Properties predicted by machine learning for known or invented materials (not calculations)

[ML-r2SCAN] Hf₉TaZn₂Cr₂Ga₄C₆ (P1): second-order elastic constant C13 = 85 GPa
[ML-r2SCAN] Ac₃Ge₁₀B₃Se₈O₁₁ (R-3c): second-order elastic constant C13 = 24 GPa
[ML-r2SCAN] CaSr2Ge4 (C2/c): second-order elastic constant C13 = 25 GPa
[ML-r2SCAN] Sr₅Ga₄ (C2/m): second-order elastic constant C13 = 17 GPa
[ML-r2SCAN] ScRh₃Mn₂ (P-3m1): second-order elastic constant C13 = 110 GPa
[ML-r2SCAN] Ta23Ti3Nb6V2Mo6 (P4mm): second-order elastic constant C13 = 149 GPa
[ML-r2SCAN] Ce₃Sc₅Co₄Ni₇Sn₆ (P4/mmm): second-order elastic constant C13 = 72 GPa
[ML-r2SCAN] Y₄Pd₃Si (Pmm2): second-order elastic constant C13 = 68 GPa
[ML-r2SCAN] CuSn2O5 (C2/c): second-order elastic constant C13 = 123 GPa
[ML-r2SCAN+rVV10] SnSbTe3 (R-3): second-order elastic constant C13 = 18 GPa
[ML-r2SCAN] Ni3Ge2 (Cmcm): second-order elastic constant C13 = 125 GPa
[ML-r2SCAN] NiRh₂Bi₆ (Cm): second-order elastic constant C13 = 48 GPa
[ML-r2SCAN+rVV10] RbBaSrIn2P3 (C2/m): second-order elastic constant C13 = 20 GPa
[ML-r2SCAN+rVV10] Zn₂P₂S₆ (C2/m): second-order elastic constant C13 = 11 GPa
[ML-r2SCAN] FeSiSe (P2₁): second-order elastic constant C13 = 63 GPa
[ML-r2SCAN] TiReCr (Imma): second-order elastic constant C13 = 184 GPa
[ML-r2SCAN+U] Co-Cl boracite (Co₃B₇O₁₃Cl) (R3c): second-order elastic constant C13 = 85 GPa
[ML-r2SCAN] Y₃As₂P (P-3m1): second-order elastic constant C13 = 52 GPa
[ML-r2SCAN] Y3Mn4Sn (R-3m): second-order elastic constant C13 = 32 GPa
[ML-r2SCAN] KBaScMoO₆ (P4₂/mmc): second-order elastic constant C13 = 91 GPa
[ML-r2SCAN] Ba₂Ag₂Ge (C2/c): second-order elastic constant C13 = 26 GPa
[ML-r2SCAN] Zr₁₆Cr₃Mo₃N₆O₁₆ (P4/mmm): second-order elastic constant C13 = 131 GPa
[ML-r2SCAN] Pr₅Ni₆Sn₅Rh₄ (Pmma): second-order elastic constant C13 = 83 GPa
[ML-r2SCAN] ZnIn₃AgRh₉ (P4/mmm): second-order elastic constant C13 = 170 GPa